These calculated values have been blurred a little, so none is exact.

For vacancy-assisted diffusion of substitutional nickel on titanium sites in titanium disilicide (Fddd, C54), the upper limit on E$_{mig}$ for (0 0 1) in-plane diffusion expected from approximate r2SCAN is about 3.82 eV.
Going by approximate r2SCAN with HSE06 band edges, the hole Schottky barrier for Ti$_{2}$AlN on top of GaN(000-1) (remark: this method failed its lab check) should be about 2.27 eV.
Evaluating the peak energy of the highest guest-atom jump for vacancy-assisted diffusion of substitutional fluorine on oxygen sites in tin monoxide (P4/nmm, tetragonal, singly positive) with approximate HSE06 gives about 1.28 eV.
This section concerns $\mathrm{Al_{Ga}}$-$\mathrm{Al_{Ga}}$ in beta-gallium oxide, whose E$_{b}$ (neutral defects, energy cost of separating the pair) in approximate HSE06 is -0.16 eV.
Density functional theory with approximate r2SCAN puts the E$_{seg}$ (relative to bulk Al$_{0.25}$Ga$_{0.75}$N) for Sn in place of Al or Ga at the interface of Al0.25Ga0.75N on GaN(0001) (0.95×10¹⁴ per cm²) at about -0.12 eV.
Method: approximate r2SCAN; property: upper limit of the migration energy for three-dimensional diffusion; structure: Mo migration by the interstitial mechanism in ZrSiO4 (I41/amd, zircon-type, charge +6); value: about 3.56 eV.
In the case of migration of the lithium interstitial in yttrium fluoride (Pnma, orthorhombic, singly positive), the migration barrier along [0 1 0] from approximate r2SCAN is about 1.3 eV.
